# Predictions of a model fitted to DFT for possibly hypothetical materials

Within ML-r2SCAN+U+rVV10, NiIF (P1) is found to have a phonon free energy at 1000 K of -397 meV atom⁻¹.

ZnGeAsP (Cc) was studied in ML-DFT-HSE06, where its refr. index equals 3.26.

Within ML-r2SCAN shifted to the HSE06 gap, KCaVO4 (Cmcm) is found to have a Vd of 31.7.

Li2U3O8(TeO3)2 (P21) was studied in ML-r2SCAN shifted to the HSE06 gap+SOC, where its ideal solar conversion efficiency of a 0.5 micron thick PV cell without phonon-assisted absorption equals 0.5 %.